Surrogate-model predictions

Fm-3m CsH(100) on Fm-3m RbCl(100) by ML-r²SCAN+rVV10 -> interfacial work of separation 0.32 J m-2
tetragonal barium titanate (100)/orthorhombic PdP2O6(210) by ML-r²SCAN+rVV10 -> interfacial work of separation 1.01 J m-2
monoclinic CuAl(001)/cubic HfIr3(100) by ML-r²SCAN+rVV10 -> interfacial work of separation 6.06 J m-2
cubic gallium antimonide (100)/tetragonal Cu2CdSiTe4(001) by ML-r²SCAN+rVV10 -> interfacial work of separation 1.21 J m-2
hexagonal V2GaC(0001)/hexagonal CoSn(0001) by ML-r²SCAN+rVV10 -> interfacial work of separation 4.99 J m-2
P-421m BaSe3(001) on R-3m BaGeF6(10-10) by ML-r²SCAN+rVV10 -> interfacial work of separation 0.33 J m-2
cubic TiIr3(100)/trigonal platinum diselenide (0001) by ML-r²SCAN+rVV10 -> interfacial work of separation 2.21 J m-2
orthorhombic copper antimony disulfide (001)/orthorhombic strontium hydride (001) by ML-r²SCAN+rVV10 -> interfacial work of separation 1.12 J m-2
cubic aluminum phosphide (110)/orthorhombic strontium metatantalate (100) by ML-r²SCAN+rVV10 -> interfacial work of separation 1.53 J m-2
tetragonal tantalum tetratelluride (110)/cubic rhodium(110) by ML-r²SCAN+rVV10 -> interfacial work of separation 2.47 J m-2
tetragonal titanium hydride (112)/orthorhombic Hf3AlN(021) by ML-r²SCAN+rVV10 -> interfacial work of separation 2.47 J m-2
tetragonal pentaniobium trisilicide (110)/cubic rubidium iodide (100) by ML-r²SCAN+rVV10 (remark: this method failed a lab check: work of separation) -> interfacial work of separation 0.7 J m-2
P4/mcc NbTe4(110) on I4/mmm Y2BiO2(101) by ML-r²SCAN+rVV10 -> interfacial work of separation 0.99 J m-2
cubic niobium-tin(111)/trigonal hafnium diselenide (0001) by ML-r²SCAN+rVV10 (remark: this method failed a lab check: work of separation) -> interfacial work of separation 1.37 J m-2
tetragonal Zr3Si(100)/orthorhombic silicon disulfide (110) by ML-r²SCAN+rVV10 (remark: this method failed a lab check: work of separation) -> interfacial work of separation 2.05 J m-2
orthorhombic hafnium monosilicide (210)/monoclinic yttrium disilicate (110) by ML-r²SCAN+rVV10 (remark: this method failed a lab check: work of separation) -> interfacial work of separation 1.08 J m-2
cubic potassium(110)/rhombohedral gallium oxide (01-12) by ML-r²SCAN+rVV10 (remark: this method failed a lab check: work of separation) -> interfacial work of separation 0.94 J m-2
tetragonal barium ditelluride (101)/cubic silver chloride (100) by ML-r²SCAN+rVV10 -> interfacial work of separation 0.76 J m-2
P42/n Zr3Si(100) on Fm-3m ScB12(100) by ML-r²SCAN+rVV10 -> interfacial work of separation 4.78 J m-2
monoclinic hafnium triselenide (001)/orthorhombic calcium metaniobate (010) by ML-r²SCAN+rVV10 -> interfacial work of separation 0.33 J m-2
cubic PrMg(110)/cubic barium selenide (100) by ML-r²SCAN+rVV10 (remark: this method failed a lab check: work of separation) -> interfacial work of separation 0.64 J m-2
cubic cesium(100)/cubic LiAlGe(110) by ML-r²SCAN+rVV10 (remark: this method failed a lab check: work of separation) -> interfacial work of separation 0.59 J m-2
cubic calcium oxide (100)/rhombohedral indium monoselenide (0001) by ML-r²SCAN+rVV10 -> interfacial work of separation 0.37 J m-2
trigonal CaZn2As2(0001)/cubic gallium arsenide (111)A by ML-r²SCAN+rVV10 -> interfacial work of separation 1.06 J m-2